Sc(0001)/ML GaTe | ML-r2SCAN+rVV10 with HSE06 band edges (remark: this method failed a lab check) | electron barrier 0.90 eV